Estimates for ideal, clean interfaces

Q: What does estimated r2SCAN+rVV10 give for Ni3B(010) [Pnma] covered by FeNi(001) [P4/mmm]?
A: The work of separation is 4.92 J/m².

Task: estimate the estimated r2SCAN+rVV10 result for I4/mcm Fe2B(001) on Cmcm TiSi2(010).
Answer: work of separation 4.95 J/m²

Q: What does estimated r2SCAN+rVV10 give for ZrSiSe(001) [P4/nmm] covered by PdHg(101) [P4/mmm]?
A: The work of separation is 0.73 J/m².

Q: What does estimated r2SCAN+rVV10 give for GaN(10-10) [P63mc] covered by Ta2Ni(211) [I4/mcm] (remark: this method failed a lab check: work of separation)?
A: The work of separation is 3.51 J/m².

Q: What does estimated r2SCAN+rVV10 give for Ta(110) in contact with quartz-type GeO2(0001) (remark: this method failed a lab check: a work of adhesion's change between two substrates)?
A: The work of separation is 2.11 J/m².

Task: estimate the estimated r2SCAN+rVV10 result for Al2O3(0001) [R-3c] covered by Mo2GaC(0001) [P63/mmc] (remark: this method failed a lab check: work of separation).
Answer: work of separation 1.69 J/m²

Task: estimate the estimated r2SCAN+rVV10 result for MoTe2(0001) [P63/mmc] covered by Sc2O2S(0001) [P63/mmc].
Answer: work of separation 0.43 J/m²

Task: estimate the estimated r2SCAN+rVV10 result for Zn2SnO4(001) [Imma] [spinel (100)] covered by CsAu(100) [Pm-3m].
Answer: work of separation 1.03 J/m²